Surrogate-model predictions

According to ML-r²SCAN+rVV10, Cmcm BaZnOS(001) on P63/mmc Li3P(10-10) has an ideal work of separation (W_sep) of 0.4 J m-2.